Values estimated by a neural network for materials that may not exist (not first-principles results).

When the CuZn(110)/ilmenite-type magnesium titanate (101̄4) interface is calculated with ML-r2SCAN+rVV10 (remark: this method failed a lab check), the interface separation energy is 0.8 J/m^2.

We ran ML-r2SCAN+rVV10 on a-BaO-SrO (38 mol% SrO, balance BaO) (remark: a learned potential made the glass) and found that its tensile modulus is 39 GPa.

When amorphous Si23Sb25Ga21Te31 is calculated with ML-r2SCAN with HSE06's shift (remark: a learned potential made the glass; this method failed a lab check), the estimated Tauc optical gap is 0.6 eV.

We ran ML-r2SCAN+rVV10 with HSE06 band edges on Pm3̄n niobium-germanium(110) on top of Fm3̄m potassium bromide (110) (remark: this method failed a lab check) and found that its n-type Schottky barrier height is 1.1 eV.

When NaLi₆Zr₂B₂N₇ [P3̄m1] is calculated with ML-DFT-HSE06, the electronic part of the relative permittivity (εel) is 4.7.

We ran ML-r2SCAN+U on NiInGaF₆ [P312] and found that its average electron effective mass is 5 m0.

We ran ML-PBEsol with spin–orbit coupling on YZnSi [P213] and found that its resistivity ρ at 300 K is 50 uOhm cm.

When the (100) facet of Na₂Cu₃O₄ [C2/m] is calculated with ML-r2SCAN+U, the γ_surf is 0.5 J/m^2.